All values below are estimates from a machine-learned model of what the named method would give, not calculations or measurements. Some random noise has been added.

For In on the Si sublattice in the interfacial region of PdSi/SiGe(110) (remark: an idealized interface), ML-predicted r2SCAN gives the minimum segregation energy (interface minus semiconductor interior, at the most favourable site) as -1.53 eV.
The ML-predicted r2SCAN prediction for the segregation energy (negative when the best interface site is more stable than a site inside the semiconductor) of substitutional Te on the Si site at the interface between Al and Si(111) (remark: an idealized interface) is -1.28 eV.
For Ti at an interstitial site at the interface of amorphous Zr0.9Al0.1O1.95 on Si(001) (remark: an idealized interface; a learned potential made the glass), we find the ML-predicted r2SCAN dopant segregation energy to be about -0.5 eV.
For N on the Si sublattice at an interface site in the Ti3Rh5/Si(111) stack (remark: an idealized interface), the dopant segregation energy (positive if the dopant prefers the semiconductor interior to every interface site) at the ML-predicted r2SCAN level of theory is -2.18 eV.
ML-predicted r2SCAN | the Cu (fcc)/Si(111) interface with an interstitial Ag atom (remark: an idealized interface) | interfacial segregation energy (energy at the preferred interface site, taking the semiconductor interior as zero) | -0.5 eV
System: the Mg_Si substitutional defect at the Si(001) face beneath a layer of TiNi2Ga (relaxed from COD 1522461) (remark: an idealized interface); functional: ML-predicted r2SCAN; interface segregation energy: -2.1 eV.
In the ML-predicted r2SCAN description of the As-on-Ge substitution at the Ge(110) face beneath a layer of Mo3Si (A15) (remark: an idealized interface), the dopant segregation energy (best interface site relative to the semiconductor interior, negative if the interface is preferred) is about -1.27 eV.
Result for an interstitial Zr atom at the boundary between Si(110) and a film of Os (remark: an idealized interface), ML-predicted r2SCAN level, interface segregation energy (referenced to the dopant inside the semiconductor, negative if the best interface site attracts it): -2.58 eV.
According to ML-predicted r2SCAN, the solute segregation energy (energy with the dopant at its preferred interface site less that with it in the semiconductor) for the S_Si substitutional defect at the PtSn4/SiGe(110) interface (remark: an idealized interface) equals -2.1 eV.
In this work, the interfacial segregation energy (energy at the preferred interface site, taking the semiconductor interior as zero) for a single Cl interstitial at the boundary between Si(001) and a film of NiGe (remark: an idealized interface) at the ML-predicted r2SCAN level is -1.75 eV.
The table lists the ML-predicted r2SCAN interfacial dopant segregation energy for interstitial C at the interface of ScIr on Si(110) (remark: an idealized interface) as -1.7 eV.
System: one Te atom in place of a host Si atom at the junction of TaGe2 (CrSi2 type) and Si(001) (remark: an idealized interface); functional: ML-predicted r2SCAN; interfacial segregation energy (energy at the preferred interface site, taking the semiconductor interior as zero): about -1.54 eV.
Property: solute segregation energy (energy with the dopant at its preferred interface site less that with it in the semiconductor); system: the Ag3Sb/Si(111) interface with substitutional Sn (remark: an idealized interface); ML-predicted r2SCAN value: -0.50 eV.
The value we adopt for the ML-predicted r2SCAN solute segregation energy (energy with the dopant at its preferred interface site less that with it in the semiconductor) of one Zn atom in place of a host Si atom at the plane of contact between Ni2B (relaxed from COD 1511265) and Si(111) (remark: an idealized interface) is -1.4 eV.
We report the ML-predicted r2SCAN segregation energy for the Pt interstitial at an interface site in the Cr/Ge(111) stack (remark: an idealized interface) as about -1.6 eV.
As for the W interstitial located at the Ge(001)/PdSi boundary (remark: an idealized interface), the dopant segregation energy (positive if the dopant prefers the semiconductor interior to every interface site) with ML-predicted r2SCAN comes out at -2.4 eV.
Note on substitutional C on the Ge site located at the Ge(110)/Ni3Ge boundary (remark: an idealized interface): dopant segregation energy (best interface site relative to the semiconductor interior, negative if the interface is preferred) with ML-predicted r2SCAN is -1.1 eV.
If ML-predicted r2SCAN is used for substitutional Se located at the Si(110)/Sc3RuC4 boundary (remark: an idealized interface), the resulting bulk-to-interface segregation energy is -2.4 eV.
